Crystal	Space group	Functional	Interband ε2 (3 eV)
trigonal ZrTa3Sn2C2	No. 156	ML-r2SCAN meta-GGA	14.2